# Neural-network predictions for known or invented materials (not calculations)

Compound; Symmetry; Theory; Square of the maximum thickness-mode electromechanical coupling factor [%]
Co1 Ge1 S7 Tb3; P63; ML-r²SCAN; 13.81
O4 Tl3 V1; Imm2; ML-r²SCAN; 4.73
Ag2 B1 Ga1 Se2 Te2; C2; ML-r2SCAN+rVV10 and r2SCAN; 0.78
Al3 La1 O7 Sr1; P21; ML-r²SCAN; 2.25
As2 Ca1 Sr2; P-4; ML-r2SCAN+rVV10 and r2SCAN; 0.67
MgHg2CaS4; I-4; ML-r2SCAN+rVV10 and r2SCAN; 3.51
Tm(FCO2)3; R3m; ML-r²SCAN; 1.85
Se6 Ti1 Zr1; Pm; ML-r2SCAN+rVV10 and r2SCAN; 0.78